ML-r2SCAN meta-GGA predicts that Y₆OsO₁₂ in R-3 has a valence-band hole effective mass of 7.4 m0.
ML-r2SCAN+rVV10 with HSE06 band edges predicts that a film of cubic YH₂(111) on orthorhombic In₄Te₃(010) (remark: this method failed a lab check) has an n-type Schottky barrier of -0.01 eV.
ML-HSE06 hybrid DFT predicts that F on O's site in BaLa2PtO5 in P4/mbm (remark: further charges may be stable) has a (0/1−) defect level above the top of the valence band of 3.06 eV.
ML-r2SCAN+rVV10 gives tetragonal CdGeAs₂(110) grown on tetragonal AgAlS₂(101) (remark: this method failed a lab check) an interface separation energy of 0.73 J/m^2.
ML-r2SCAN meta-GGA predicts that the (331) surface of OsCo3 in Fm-3m has a WF of 4.80 eV.
ML-r2SCAN meta-GGA gives Sb at infinite dilution in fcc Pt a solution energy E_sol (elemental solute reference) of -0.57 eV.
ML-r2SCAN meta-GGA gives Yb₃Ta₄Re₄Si in P1 an intraband plasma frequency of 1.94 eV.
ML-r2SCAN meta-GGA gives Ba₆ScMo₂O₁₁ in P4mm a bulk modulus B_0 of 112 GPa.
ML-r2SCAN+rVV10 predicts that LiCa₂IBr₂ClF in P2₁/m has a conduction-band effective mass of 0.66 m0.
ML-r2SCAN meta-GGA gives Mg₃MnHfN₄ in Cm a ΔE_f of -1.09 eV/atom.
ML-r2SCAN meta-GGA gives a (0001)-oriented surface of SmNiP in P6₃/mmc a WF of 2.45 eV.
ML-r2SCAN meta-GGA gives SrAu₂Zn₆ in C2/m a shear modulus of 22.7 GPa.
ML-r2SCAN+U+rVV10 gives the (001) surface of VOCl in Pmmn (from the bulk band edges) an ionization potential of 6.69 eV.
ML-r2SCAN+rVV10 with HSE06 band edges gives P4/mmm Sr2Nb5O9(001) on P-3m1 Hf2N2S(01-11), fit 3 (remark: this method failed a lab check) an n-type Schottky barrier of 0.12 eV.
ML-r2SCAN+rVV10 gives Bi₄Te₃Se₃ in Cm (temperature: 300) an isotropic average of the lattice thermal conductivity tensor at 300 K without isotopic disorder (phonon Boltzmann equation, r2SCAN meta-GGA) of 1.43 W/(m K).
ML-r2SCAN+U predicts that a (101)-oriented surface of Cu₂CoSeO₆ in I2₁2₁2₁ has an E_surf of 0.83 J/m^2.
ML-r2SCAN with HSE06's shift predicts that amorphous La₂O₃–Nb₂O₅ (55 mol% La₂O₃, 45 mol% Nb₂O₅) (remark: a learned potential made the glass; this method failed a lab check) has a predicted band gap energy by the Tauc method of 4.68 eV.
ML-r2SCAN meta-GGA predicts that Ge₂Bi₅ in P2₁/m (remark: without LO-TO splitting) has a highest Γ-point phonon frequency of 182 1/cm.
ML-r2SCAN meta-GGA predicts that MnTi₂Te₆ in P-3m1 has an intrinsic resistivity at 300 K of 96 μΩ-cm.
ML-HSE06+SOC predicts that Al0.4375Ga0.5625Sb/Al0.5Ga0.5As0.5Sb0.5 on GaAs0.1875Sb0.8125(001) (remark: this method failed a lab check) has a valence band lineup (Al₀.₄₃₇₅Ga₀.₅₆₂₅Sb measured from Al₀.₅Ga₀.₅As₀.₅Sb₀.₅) of 0.33 eV.
ML-r2SCAN meta-GGA gives KGa2(N3)N2 in Cmc21 a high-frequency dielectric constant ε_∞ (r2SCAN) of 3.88.
ML-r2SCAN with HSE06 band edges predicts that Ni₂P deposited on Ge(110) (remark: this method failed a lab check) has an n-type Schottky barrier of 0.58 eV.
ML-r2SCAN meta-GGA predicts that crystalline LaWN2 on amorphous HfO2 (remark: a learned potential made the glass; this method failed a lab check) has a metal gate effective work function of 3.61 eV.
ML-r2SCAN+rVV10 predicts that a (110)-oriented surface of Sr₂Ca₂Bi₂O in I4/mmm (from the bulk band edges) has an ionization potential of 2.65 eV.
ML-r2SCAN+rVV10 gives TaTe2Br3Cl3 in Cmcm a valence-band hole effective mass of 1.73 m0.
ML-r2SCAN meta-GGA gives SrYIn₄SnAu₉ in R-3m a ΔE_f of -0.43 eV/atom.
an ML model of the study of a defect (r2SCAN, against HSE06's band edges) gives a Li atom occupying a Pb lattice site (Li_Pb) in PbSe in Cmcm (remark: further charges may be stable) an E_form (mid-gap Fermi level, growth conditions favoring the defect) of 0.07 eV.
ML-HSE06+SOC predicts that the interface of Ga₀.₀₆₂₅In₀.₉₃₇₅P with Al₀.₂₅Ga₀.₇₅As₀.₈₁₂₅Sb₀.₁₈₇₅ grown on InP(001) (remark: this method failed a lab check) has a valence band lineup (In₀.₉₃₇₅Ga₀.₀₆₂₅P measured from Al₀.₂₅Ga₀.₇₅As₀.₈₁₂₅Sb₀.₁₈₇₅) of -0.58 eV.
ML-r2SCAN meta-GGA gives a (151)-oriented surface of Nd₇FeSiN₇ in Cmmm a WF of 2.27 eV.
ML-r2SCAN meta-GGA gives Ti₈C₇N in P4/ncc a predicted E_g of 0.00 eV.
ML-r2SCAN+rVV10 gives a neutral Ru vacancy (V_Ru) in Cr₂RuS₅ in C2/c (Ru-rich conditions) a ΔE_f of 3.01 eV.
ML-r2SCAN meta-GGA predicts that CsGa2P5O16 in P-1 has a conduction-band effective mass of 0.54 m0.